Surrogate-model predictions

Calculations on Pt3Ge2(100) (Pnma) covered by CaAg(010) (Cmcm) with surrogate r2SCAN+rVV10 yield an ideal work of separation (W_sep) of 2.9 J/m2.
With surrogate r2SCAN+rVV10, we obtain for As2Te3(100) (C2/m) covered by ScGe(001) (Cmcm) (remark: this method failed a lab check: work of separation) an ideal work of separation (W_sep) of 1 J/m2.
Calculations on Cu3TaSe4(110) (P-43m) covered by BaSiN2(010) (Cmce) with surrogate r2SCAN+rVV10 yield an ideal work of separation (W_sep) of 1 J/m2.
With surrogate r2SCAN+rVV10, we obtain for BaTiO3(11-20) (R3m) covered by Ni3Se2(01-12) (R32) (remark: this method failed a lab check: work of separation) an ideal work of separation (W_sep) of 0.8 J/m2.
Calculations on Fe3O4(100) (Fd-3m) covered by BaNb7O9(001) (P4/mmm) with surrogate r2SCAN+rVV10 yield an ideal work of separation (W_sep) of 2 J/m2.
With surrogate r2SCAN+rVV10, we obtain for MgSb2O6(001) (P42/mnm) covered by LaBr3(11-20) (P63/m) an ideal work of separation (W_sep) of 0.3 J/m2.
Calculations on SrTiO3(110) (Pm-3m) covered by CsCl(110) (Pm-3m) with surrogate r2SCAN+rVV10 yield an ideal work of separation (W_sep) of 0.7 J/m2.
Calculations on P63/mmc Ti2AlN(0001) on P-3m1 CaCd2As2(0001) with surrogate r2SCAN+rVV10 (remark: this method failed a lab check: work of separation) yield an ideal work of separation (W_sep) of 2.6 J/m2.
Calculations on TiAl(101) on LaScO3(010) (orthorhombic perovskite structure) with surrogate r2SCAN+rVV10 (remark: this method failed a lab check: a work of adhesion's change between two substrates) yield a separation work of 1.8 J/m2.
With surrogate r2SCAN+rVV10, we obtain for TaB2(10-12) (P6/mmm) covered by TiSe2(0001) (P-3m1) an ideal work of separation (W_sep) of 1.5 J/m2.
Calculations on BiOCl(001) (P4/nmm) covered by LaAlO3(01-12) (R-3c) with surrogate r2SCAN+rVV10 yield an ideal work of separation (W_sep) of 0.4 J/m2.
Calculations on Ag2BaGeS4(110) (I-42m) covered by HoRh(111) (Pm-3m) with surrogate r2SCAN+rVV10 (remark: this method failed a lab check: work of separation) yield an ideal work of separation (W_sep) of 2.4 J/m2.
Calculations on CaBr2(100) (Pnnm) covered by HgCdO2(11-1) (C2/m) with surrogate r2SCAN+rVV10 yield an ideal work of separation (W_sep) of 0.5 J/m2.
With surrogate r2SCAN+rVV10, we obtain for Ti2O(0001) (P-3m1) covered by TiB(101) (Pnma) an ideal work of separation (W_sep) of 5.3 J/m2.
With surrogate r2SCAN+rVV10, we obtain for PtO2(100) (Pnnm) covered by InSe(0001) (R3m) an ideal work of separation (W_sep) of 0.4 J/m2.
With surrogate r2SCAN+rVV10, we obtain for AgAlS2(110) (I-42d) covered by IrO2(100) (P42/mnm) (remark: this method failed a lab check: work of separation) an ideal work of separation (W_sep) of 1.5 J/m2.
Calculations on FeAl3Si2(001) (Pbcn) covered by ScSb(100) (Fm-3m) with surrogate r2SCAN+rVV10 yield an ideal work of separation (W_sep) of 1.8 J/m2.
With surrogate r2SCAN+rVV10, we obtain for BiGaO3(001) (Pcca) covered by Rh(110) (Fm-3m) (remark: this method failed a lab check: work of separation) an ideal work of separation (W_sep) of 1.3 J/m2.
Calculations on Ir3Si(101) (I4/mcm) covered by Zr2Ni(110) (I4/mcm) with surrogate r2SCAN+rVV10 yield an ideal work of separation (W_sep) of 5.7 J/m2.
Calculations on Fm-3m HgPo(100) on I-42m Cu2ZnSiTe4(001) with surrogate r2SCAN+rVV10 (remark: this method failed a lab check: work of separation) yield an ideal work of separation (W_sep) of 0.6 J/m2.
Calculations on P63/mmc Zn(0001) on P63mc CdSe(0001)A with surrogate r2SCAN+rVV10 (remark: this method failed a lab check: work of separation) yield an ideal work of separation (W_sep) of 0.6 J/m2.
Calculations on P63mc Ru7B3(10-10) on I41md TaAs(001) with surrogate r2SCAN+rVV10 yield an ideal work of separation (W_sep) of 5.5 J/m2.
Calculations on CoPt(100) (P4/mmm) covered by LaCuO3(11-20) (R-3c) with surrogate r2SCAN+rVV10 yield an ideal work of separation (W_sep) of 3.2 J/m2.
Calculations on KLaTe2(0001) (R-3m) covered by Fe4N(111) (Pm-3m) with surrogate r2SCAN+rVV10 (remark: this method failed a lab check: work of separation) yield an ideal work of separation (W_sep) of 0.4 J/m2.
With surrogate r2SCAN+rVV10, we obtain for TbZn(100) (Pm-3m) covered by HoTl(100) (Pm-3m) an ideal work of separation (W_sep) of 2.8 J/m2.
With surrogate r2SCAN+rVV10, we obtain for Fd-3m ScNi2(100) on Fm-3m NaH(100) (remark: this method failed a lab check: work of separation) an ideal work of separation (W_sep) of 1.5 J/m2.
With surrogate r2SCAN+rVV10, we obtain for CaGa4O7(100) (C2/c) covered by FeAl3Si2(110) (Pbcn) (remark: this method failed a lab check: work of separation) an ideal work of separation (W_sep) of 2 J/m2.
With surrogate r2SCAN+rVV10, we obtain for Pn-3m Ag2O(100) on P213 RuSi(100) an ideal work of separation (W_sep) of 3.3 J/m2.
Calculations on Hf2Ge(112) (I4/mcm) covered by NbRu(101) (P4/mmm) with surrogate r2SCAN+rVV10 yield an ideal work of separation (W_sep) of 3.8 J/m2.
Calculations on the Bi2O3(010) (bismite type)/CuAu(101) interface with surrogate r2SCAN+rVV10 (remark: this method failed a lab check: a work of adhesion's change between two substrates) yield a separation work of 0.7 J/m2.
With surrogate r2SCAN+rVV10, we obtain for Zr3Te(110) (I-4) covered by PrMg(110) (Pm-3m) an ideal work of separation (W_sep) of 2.3 J/m2.
With surrogate r2SCAN+rVV10, we obtain for HfH2(101) (I4/mmm) covered by NbP(101) (I41md) an ideal work of separation (W_sep) of 2.8 J/m2.